La3Y5HfO14 (P321)
functional: ML-r2SCAN meta-GGA
remark: without LO-TO splitting
highest zone-center phonon: 656 cm-1

InAgSe2 (P-4m2), (0 0 1)-oriented surface
functional: ML-r2SCAN meta-GGA
ionization potential: 5.5 eV

Zr (P63/mmc), dilute Sb dopant
functional: ML-r2SCAN meta-GGA
heat of solution from its element: -1.5 eV

ReLu2C2 (Pnma)
functional: ML-r²SCAN+rVV10
formation energy: -0.6 eV/atom